Rough figures, taken from calculations and perturbed at random.

Turning to diffusion of lanthanum-site iron via lanthanum vacancies in hexagonal La2O3 (P-3m1, triply negative, unpaired electrons: 5), the approximate DFT (r2SCAN) migration barrier within the (0 0 1) plane amounts to 0.86 eV.
The ΔEm for 3D migration obtained with approximate DFT (r2SCAN) for interstitial helium diffusion in zincblende CdTe (F-43m, net charge 0) is about 0.5 eV.
In the approximate DFT (r2SCAN) description of diffusion of nickel-site indium via nickel vacancies in fcc Ni (Fm-3m), the ΔEm for 3D migration is 1.54 eV.
The short answer is that the approximate hybrid DFT (HSE06) ΔEm ([0 0 1] direction) for interstitial sulfur diffusion in orthorhombic Si2N2O (Cmc21, doubly negative) is 0.52 eV.
Q: What is the approximate hybrid DFT (HSE06) ΔEm ([0 0 1] direction) for interstitial zinc diffusion in zircon-type HfSiO4 (I41/amd, net charge 0)? A: about 0.55 eV.
We consider interstitial zirconium diffusion in tetragonal SnO (P4/nmm, doubly positive) (remark: In r2SCAN a form with the displaced host atom further from the guest, or the host further rearranged, lies up to 0.6 eV below the lowest compact form; The lowest form's or the saddle's largest moves, in the smaller cell and then in HSE06, add up to over 0.8 Å, so HSE06's value is less sure), for which the approximate DFT (r2SCAN) migration barrier within the (0 0 1) plane is 1.6 eV.
With exchange and correlation described by approximate hybrid DFT (HSE06), the migration barrier within the (0 0 1) plane for Ru migration by the interstitial mechanism in TiO2 (P42/mnm, rutile, charge +4, unpaired electrons: 2) (remark: r2SCAN's barrier changed by -0.53 eV from the smaller supercell to the larger, so it may not be converged in the cell's size) is about 1.76 eV.
The value we adopt for the approximate DFT (r2SCAN) migration barrier within the (0 0 1) plane of Ge migration by the interstitial mechanism in SiC (P63mc, 4H, charge +2) is 2.1 eV.
In the case of interstitial zinc diffusion in diamond-cubic C (Fd-3m, doubly positive), the ΔEm for 3D migration from approximate hybrid DFT (HSE06) is 0.58 eV.
The approximate hybrid DFT (HSE06) ΔEm for 3D migration for diffusion of carbon-site sulfur via carbon vacancies in diamond-cubic C (Fd-3m, net charge 0) (remark: The program warned of excitonic_instability at the lowest form or on the highest hop, so an electronic state may not be the lowest) is 8.14 eV.
With exchange and correlation described by approximate DFT (r2SCAN), the ΔEm for 3D migration for interstitial platinum diffusion in cuprite Cu2O (Pn-3m, net charge 0) (remark: The lowest form's or the saddle's largest moves, in the smaller cell and then in HSE06, add up to over 0.8 Å, so HSE06's value is less sure) is 0.42 eV.
For interstitial vanadium diffusion in zincblende InP (F-43m, triply positive, unpaired electrons: 2) (remark: The program warned of excitonic_instability at the lowest form or on the highest hop, so an electronic state may not be the lowest), the ΔEm for 3D migration expected from approximate DFT (r2SCAN) is about 0.7 eV.
The ΔEm for 3D migration obtained with approximate DFT (r2SCAN) for diffusion of rhodium-site rhenium via rhodium vacancies in fcc Rh (Fm-3m) is about 2.71 eV.
For the ΔEm ([0 0 1] direction) for diffusion of hafnium-site aluminum via hafnium vacancies in monoclinic HfO2 (P21/c, net charge -5) (remark: The guest and the vacancy have formal charges of one sign, so they may repel, and be kept together only by the definition), the approximate hybrid DFT (HSE06) value is about 1.81 eV.
What does approximate DFT (r2SCAN) give for the ΔEm ([0 0 1] direction) of interstitial boron diffusion in hcp Ru (P63/mmc)? about 1.6 eV.
For interstitial gold diffusion in ordered ferroelectric HfZrO4 (Pc, singly negative) (remark: In r2SCAN a form with the displaced host atom further from the guest, or the host further rearranged, lies up to 0.1 eV below the lowest compact form), the approximate hybrid DFT (HSE06) ΔEm ([1 0 0] direction) is 0.7 eV.
Applied to interstitial manganese diffusion in corundum Al2O3 (R-3c, singly positive) (remark: At the highest saddle the closed shell isn't the lowest electronic state; If the spin changes on the way, to 4 unpaired electrons, the barrier in r2SCAN could be as low as 2.69 eV; If the spin changes on the way, to 4 unpaired electrons, the barrier in HSE06 could be as low as 2.47 eV; If the spin changes on the way, to 2 unpaired electrons, the barrier in r2SCAN in the smaller cell could be as low as 3.43 eV), approximate DFT (r2SCAN) gives the migration barrier within the (0 0 1) plane as about 3.9 eV.
